These calculated values have been blurred a little, so none is exact

{"formula": "monoclinic HfO2", "case": "complex of an Y substitutional on Hf and a Sc substitutional on Hf", "xc": "approximate HSE", "remark": "the host may rearrange around Sc_Hf–Y_Hf(+1); the host may rearrange around Sc_Hf(+1)", "association energy (Sc_Hf^• + Y_Hf^× ⇌ (Sc_Hf–Y_Hf)^•, isolated defects minus complex) [eV]": 1.45}